Surrogate-model predictions

Compound & Symmetry & System & Theory & Remark & Result \\
\hline
hexagonal GeO2 & - & C_i interstitial beside a Hf_Ge substitution & ML-predicted HSE06 & shallow levels aren't counted & +2/+1 level, VBM-referenced 3.06 eV \\
cubic Sc2O3 & - & Be atom occupying a Sc site next to Ga replacing a Sc atom & ML-HSE06 & shallow levels aren't counted & transition level above valence band (-1/-3) 5.36 eV \\
α-CaF2 & - & 1NN complex of the Ti_Ca substitutional defect with Ca at a site normally held by F & ML-predicted HSE06 & shallow levels aren't counted & transition level above valence band (+6/+5) 1.46 eV \\
monoclinic HfO2 & P21/c & nearest-neighbour pair of a single P atom replacing Hf and H at an interstitial site & ML-HSE06 & shallow levels aren't counted & transition level for +2/0 relative to the VBM 3.35 eV \\
β-Ga2O3 & - & Cu on the Ga site paired with Fe in place of one Ga atom & ML-estimated HSE06 & shallow levels aren't counted & ε(0/-1) − E_V 1.74 eV \\
zinc-blende SiGe & F-43m & Be_Si-Ni_Si pair, an ordered alloy & ML-predicted HSE06 & shallow levels aren't counted & transition level for -1/-2 relative to the VBM 0.56 eV \\
4H-SiC & - & P on Si's site next to Zn on C's site & ML-predicted HSE06 & shallow levels aren't counted & transition level above valence band (+2/+1) 0.1 eV \\
β-Si3N4 & - & substitutional Sb on the Si site as a nearest neighbour of one C atom in place of a host Si atom & estimated HSE06 & shallow levels aren't counted & transition level for -3/-5 relative to the VBM 5.78 eV \\
Hf0.5Zr0.5O2 in hafnia's polar orthorhombic form, with Hf and Zr in alternate (001) planes & - & complex of Ga in place of one Hf atom and Re in place of one Hf atom & ML-estimated HSE06 & shallow levels aren't counted & thermodynamic charge transition level (+1/0) from the valence band 2.92 eV \\
alpha-Ge & - & Br on Ge's site next to Zr on Ge's site & estimated HSE06 & shallow levels aren't counted & (+1/0) level measured from the valence band maximum 0.6 eV \\
diamond cubic Si & Fd-3m & Bi_Si-Mn_i complex & ML-HSE06 & shallow levels aren't counted & transition level above valence band (+1/0) 0.83 eV \\
zinc-blende GaSb & - & 1NN complex of substitutional W on the Ga site with a single P atom replacing Ga & ML-estimated HSE06 & shallow levels aren't counted & (+3/+2) level measured from the valence band maximum 0.11 eV \\
tetragonal SrTiO3 & I4/mcm & Al_Ti-Y_Ti complex & ML-estimated HSE06 & shallow levels aren't counted & energy of the 0/-2 transition above the valence band top 0.55 eV \\
zircon-type ZrSiO4 & - & Ba substituting for Zr next to Fe substituting for Si & ML-predicted HSE06 & shallow levels aren't counted & -2/-3 charge-state transition energy above the VBM 2.57 eV \\
α-Al2O3 & - & Ca on Al's site next to Fe on Al's site & ML-predicted HSE06 & shallow levels aren't counted & ε(-1/-2) − E_V 4.8 eV \\
zinc-blende CdTe & F-43m & vacancy of Cd next to interstitial N & ML-estimated HSE06 & shallow levels aren't counted & +2/+1 charge-state transition energy above the VBM 0.02 eV \\
InGaZnO4 & P2/m & H atom at an interstitial site beside Ca at a Ga site, an ordered alloy & surrogate HSE06 & shallow levels aren't counted & ε(+1/0) − E_V 0.22 eV \\
2H-MoS2 & P63/mmc & substitutional P on the S site paired with the Ca_Mo substitutional defect at nearest-neighbour distance & ML-HSE06 & shallow levels aren't counted & ε(+1/0) referenced to the valence band edge 0.06 eV \\
C & Fd-3m & 1NN complex of Be at a site normally held by C with an extra Li atom between lattice sites & surrogate HSE06 & shallow levels aren't counted & transition level above valence band (0/-1) 1.23 eV \\
rutile (TiO2) & - & Ga-on-Ti substitution directly beside one Fe atom in an interstitial position & ML-HSE06 & shallow levels aren't counted & transition level above valence band (+2/+1) 1.24 eV \\
zinc-blende GaAs & - & Nb substituting for Ga and an extra Cl atom between lattice sites on neighbouring sites & surrogate HSE06 & shallow levels aren't counted & 0/-1 level, VBM-referenced 0.94 eV \\
rhombohedral perovskite LaAlO3 & - & C at a site normally held by Al adjacent to Mg on the Al sublattice & ML-HSE06 & shallow levels aren't counted & energy of the +3/+2 transition above the valence band top 0.24 eV \\
wurtzite AlN & - & interstitial Li next to Zn at a site normally held by Al & estimated HSE06 & shallow levels aren't counted & +1/0 level relative to the VBM 0.29 eV \\
h-BN & P63/mmc & substitutional aluminum on the boron sublattice next to a strontium atom occupying a boron site & surrogate HSE06 & shallow levels aren't counted & transition level above valence band (+1/0) 1.66 eV \\